| crystal | space group | functional | remark | result |
|---|---|---|---|---|
| As2 Ni2 Tb1 | #139 | ML-DFT-r2SCAN | - | shear modulus 55 GPa |
| RuAl (110) bonded to NiSi (111) (MnP structure) | - | ML-r²SCAN+rVV10 | this method failed a lab check | work of separation W$_{sep}$ 3.8 J/m^2 |